Properties predicted by machine learning for real and hypothetical materials (not simulated directly):

At the ML-r2SCAN+U level, Sc2VAsO8 (P-1) shows an electron band mass of 4.0 mₑ.
According to ML-r2SCAN+rVV10, BaPr2Al2O7 (Cmc21) has a ΔE_f of -3.52 eV per atom.
According to ML-r²SCAN, Y2ScPd4Ge3 (Im-3m) has a ħω_p of 3.50 eV.
According to ML-r2SCAN+rVV10, cubic Ir(111)/cubic LaAlO3(110) (remark: this method failed a lab check) has a separation work of 1.50 J/m^2.
At the ML-r2SCAN+rVV10 with HSE06 band edges level, a film of AlB2-type ThNi2(10-10) on β-TeO3(01-12) (remark: this method failed a lab check) shows an n-type SBH of -0.27 eV.
According to ML-r²SCAN, a single P ↔ Na site swap in NaNdP4O12 (R-3m) (charge: 0) has an antisite pair formation energy (nearby sites) of 6.55 eV.
At the ML model of the study of a defect (r2SCAN, against HSE06's band edges) level, interstitial Cd in ZrCd2GeO6 (P63/m) (remark: further charges may be stable) shows a defect formation energy at mid-gap under the most favorable growth conditions of 0.69 eV.
At the ML-r2SCAN+rVV10 with HSE06 band edges level, Ir(001) on La-ended La2SiO5(010) (X1 oxyorthosilicate structure) shows an n-type SBH of 3.08 eV.
At the ML-r2SCAN+rVV10 level, the (11-2) surface of Rb3NpV2Te6 (C2/m) shows a surface formation energy of 0.39 J/m^2.
According to ML-r2SCAN+rVV10, Ba3TlP3 (Pnma) (remark: without LO-TO splitting) has a highest phonon wavenumber at q = 0 (without LO–TO splitting) of 288 cm-1.
According to ML-r2SCAN+rVV10, cubic ScN(100)/tetragonal Cu2ZnGeS4(110) (remark: this method failed a lab check) has a separation work of 0.76 J/m^2.
According to ML-r2SCAN+rVV10, La2PI2 in bilayer form (remark: this method failed a lab check) has an interfacial work of separation of 0.207 J/m^2.
At the ML-r2SCAN+rVV10 level, Ca4SnP4S14 (P21/c) shows a compression modulus of 33.2 GPa.
At the ML-r2SCAN+rVV10 level, P63mc ZnO(11-20) on F-43m ScPtSb(110) (remark: this method failed a lab check) shows a separation work of 1.54 J/m^2.
At the ML-r²SCAN level, amorphous Fe83Al8Ni5Y4 (remark: a learned potential made the glass; the modulus is about 15% above a fully relaxed glass's) shows an E of 130 GPa.
According to ML-r2SCAN with HSE06 band edges, RhSb on N-terminated diamond(111) (remark: this method failed a lab check) has an n-type SBH of 0.88 eV.